Surrogate-model predictions

## Pt(100)/LiZnP(110)
estimated r2SCAN+rVV10 results
remark: this method failed a lab check: work of separation
separation work: 2.9 J/m2

## P63/mmc Ti(10-10) on I41/amd YPO4(110)
estimated r2SCAN+rVV10 results
remark: this method failed a lab check: work of separation
separation work: 1.9 J/m2

## TaB$_2$(10-11)/Cu$_2$GeTe$_3$(010)
estimated r2SCAN+rVV10 results
separation work: 1.4 J/m2

## Mo(111)/PdAs$_2$(111)
estimated r2SCAN+rVV10 results
separation work: 3.8 J/m2

## CaMg$_2$Bi$_2$(0001)/Bi$_2$Te$_2$S(0001)
estimated r2SCAN+rVV10 results
separation work: 0.4 J/m2

## Fm-3m YB12(110) on P6/mmm YB2(10-11)
estimated r2SCAN+rVV10 results
separation work: 3.6 J/m2

## PrB$_6$(111)/Pd$_3$Te$_2$(021)
estimated r2SCAN+rVV10 results
separation work: 1.7 J/m2

## interface between V(110) and Ti-terminated Ti$_2$SC(0001)
estimated r2SCAN+rVV10 results
remark: this method has passed no lab check, and failed one on pairs that react
ideal work of separation (W$_{sep}$): 4.6 J/m2

## V$_3$Si(100)/NbAu$_2$(11-20)
estimated r2SCAN+rVV10 results
separation work: 3.8 J/m2

## Nb$_4$O$_5$(201)/RbLuO$_2$(0001)
estimated r2SCAN+rVV10 results
remark: this method failed a lab check: work of separation
separation work: 0.3 J/m2

## Nb$_3$Au(100)/Mo$_2$N(001)
estimated r2SCAN+rVV10 results
separation work: 3.9 J/m2

## ZrSe$_2$(0001)/BaO$_2$(001)
estimated r2SCAN+rVV10 results
separation work: 0.4 J/m2

## Fm-3m Co2MnAl(111) on P63/mmc Ti2GaN(0001)
estimated r2SCAN+rVV10 results
separation work: 5 J/m2

## TlCl(100)/Cu$_2$ZnSnS$_4$(001)
estimated r2SCAN+rVV10 results
separation work: 0.5 J/m2

## Ta$_2$AlC(0001)/Ti$_2$InN(0001)
estimated r2SCAN+rVV10 results
separation work: 6 J/m2

## Sr(001) on V-ended SrVO3(001) (cubic perovskite structure)
estimated r2SCAN+rVV10 results
remark: this method has passed no lab check, and failed one on pairs that react
ideal work of separation (W$_{sep}$): 2.5 J/m2